ML-r²SCAN gives Fe15Pd44C in P4/m a mean interband ε2 from 800 to 2500 nm of 47.9.
ML-r²SCAN+rVV10 gives CoP in R-3m an isochoric specific heat at 298 K of 0.472 J/(g K).
ML-r²SCAN predicts that Ba2Ir(OH)8 in P21/c has a distance to the next valence band of its spin of 0.011 eV.
ML-r²SCAN with HSE06 band edges predicts that Mn on Li's site in NaLi3SiO4 in I41/a (in the growth that favours it most) (remark: further charges may be stable) has a formation energy with Fermi level at valence band top (charge +1) of -2.62 eV.